A fitted model's guesses for real and hypothetical materials (not simulated directly):

GaInMnS4 (I-4), calculated at 300 K | ML-r2SCAN | isotopically pure lattice thermal conductivity 8.2 W/mK
amorphous Sb86Ta14 oxide | an ML model of a learned potential | density (d) 4.78 g/cm3
IrPV (P4/nmm), (101) surface | ML-RPBE | RPBE adsorption energy of H -0.56 eV
Br6LiScSr (Cc) | ML-r2SCAN+rVV10 | effective mass of holes 3.7 m0
YScMg14 (Cm), (010) surface | ML-r2SCAN | γ_surf 0.83 J/m²
TaN-terminated ε-Fe2N-type Ta2N(11−21)/Ru(0001) interface | ML-r2SCAN+rVV10 (remark: this method failed a lab check) | ideal work of separation 4.96 J/m²
amorphous HfO2 with a FeGa overlayer, with 2 O/nm² at the interface | ML-r2SCAN (remark: a learned potential made the glass) | work of separation W_sep without relaxation 1.72 J/m²
GaN channel with an amorphous Ge0.8Sc0.2O1.9 dielectric | ML-r2SCAN with hybrid band edges (remark: a learned potential made the glass; this method failed a lab check) | conduction-edge offset (Ge0.8Sc0.2O1.9 minus GaN) 1.20 eV
Gd2La6O11 (P-3m1), (01-12) surface | ML-r2SCAN | γ_surf 0.79 J/m²
interface of In0.0625Al0.9375P with Hg0.25Zn0.75S0.0625Se0.9375, (001) orientation, at the in-plane lattice constant of InP | ML-HSE06+SOC (remark: this method failed a lab check) | valence band step from Hg0.25Zn0.75S0.0625Se0.9375 to In0.0625Al0.9375P 0.04 eV
LaSc3C3 (R3c) | ML-HSEsol | static dielectric constant 56.9
Bi4Rb5Te10Y (P321), neutral tellurium vacancy, Te-rich chemical potentials | ML-r2SCAN+rVV10 | energy of formation 2.40 eV
Sr2PbTeSe2 (Imm2), F on Se's site, in the growth that favours it most | ML-r2SCAN+rVV10 with HSE06 band edges (remark: further charges may be stable) | defect formation energy at mid-gap 1.13 eV
AuNSc3 (C2/c) | ML-r2SCAN | mean linear CTE at room temperature 9.2 ×10⁻⁶ K⁻¹
P21 HfZrO4(10-2) [ferroelectric hafnia (210)] on P63/mmc WSe2(0001) | ML-r2SCAN+rVV10 with HSE06 band edges | valence band step from WSe2 to HfZrO4 -2.11 eV
amorphous HfO2 with an Al3Ga overlayer | ML-r2SCAN (remark: a learned potential made the glass) | work of separation W_sep without relaxation 1.98 J/m²
GaAs channel with an amorphous Ge0.7Zr0.3O2 dielectric | ML-r2SCAN with hybrid band edges (remark: a learned potential made the glass; this method failed a lab check) | conduction-edge offset (Ge0.7Zr0.3O2 minus GaAs) 1.28 eV
YTe/Ge(111) interface | ML-r2SCAN with HSE06 band edges (remark: this method failed a lab check) | n-type Schottky barrier 0.50 eV
CaSb2Si (I-42d), (110) surface | ML-r2SCAN+rVV10 | γ_surf 0.53 J/m²
Re2PCl13 (P21/m) | ML-r2SCAN | estimated VBM–CBM gap 1.59 eV
Hf2InNb (Cmcm) | ML-r2SCAN | estimated VBM–CBM gap 0.00 eV
Sr5Pt2Au2 (Cmce) | ML-r2SCAN | E_form -0.78 eV atom⁻¹
amorphous Ga38Al34Sn28 oxide | ML-r2SCAN (remark: a learned potential made the glass) | static dielectric constant 11.6
CuFeO2 (R-3m), (01-12) surface | ML-r2SCAN+U | ionization potential 5.21 eV